ML-HSE06 hybrid DFT gives rhombohedral Ac₈YAl₇O₂₄ (space group R3̄) an optical permittivity ε_opt of 4.02.
ML-HSE06 on a learned potential's paths gives oxygen diffusion via vacancies in monoclinic Ba₅Sn₂O₉ (space group C2) (ion charge: -2, path: the easiest) a migration energy ΔE_m of 0.45 eV.